# Output of a DFT surrogate for real and hypothetical materials

When Sc4GeTe4 in Pm is calculated with ML-r2SCAN (remark: without LO-TO splitting), the ω_max(Γ) is 258 cm-1. We ran ML-r2SCAN on Bi6P2WO15 in C2/c, #15 (remark: without LO-TO splitting) and found that its ω_max(Γ) is 1071 cm-1.